Formula & Space group & Functional & Solar absorptivity of the opaque material [%] \\
\hline
Ti8BaS16 & P-3m1, #164 & ML-r2SCAN+rVV10 & 66.1 \\
VRh6Nb & P4/mmm, #123 & ML-r2SCAN meta-GGA & 30.5 \\
Al40Mg21Sr3 & P-6m2, #187 & ML-r2SCAN meta-GGA & 20.1 \\
Au10PdMg8Ca & P4/mmm, #123 & ML-r2SCAN meta-GGA & 17.0 \\